Estimated by a model fitted to DFT

At the ML-HSE06 level, the (Mo(Ga) + In(Ga)) complex in GaAs shows a pairing energy (positive means attraction) for In(Ga)⁰ + Mo(Ga)⁻ → (In(Ga)-Mo(Ga))⁻ of 0.03 eV.
At the ML-predicted HSE06 level, the (Mo(Si) + Mg(Si)) complex in sinoite (Si2N2O) shows a pairing energy (positive means attraction) for neutral pair from neutral constituents of 3.57 eV.
At the surrogate HSE06 level, the (Li(i) + Zn(Al)) complex in AlN shows a pairing energy (positive means attraction) for p-type limit, EF = Ev of 0.17 eV.
At the estimated HSE06 level, the (Y(In) + Be(In)) complex in bixbyite In2O3 [Ia-3, #206] (remark: shallow levels aren't counted) shows a (0/-) acceptor level above the valence band of 1.24 eV.
According to ML-predicted r2SCAN, vacancy-mediated Zr diffusion on the Zn sublattice in ZnSe (charge state -2) has a migration barrier of 1.66 eV.
According to ML-HSE06, Ba on Al's site next to Ta on La's site in rhombohedral LaAlO3 [R-3c] (remark: shallow levels aren't counted) has a (3+/2+) triple donor level above the valence band of 0.75 eV.
At the surrogate HSE06 level, F on O's site next to interstitial Co in cubic Sc2O3 [Ia-3] shows a pairing energy (positive means attraction) for n-type limit, EF = Ec of 0.76 eV.
According to surrogate HSE06, the (O(i) + Cl(Si)) complex in Si (remark: shallow levels aren't counted) has a (2+/+) double donor level below the conduction band of 0.73 eV.